Output of a DFT surrogate (not calculations):

With ML-r²SCAN, we obtain for CoV11O6H2 [Pm] a size of the spin polarisation at Fermi level of 0.9 %. With ML-r²SCAN, we obtain for Mn4InAs3W [P-4] a size of the spin polarisation at Fermi level of 1.3 %.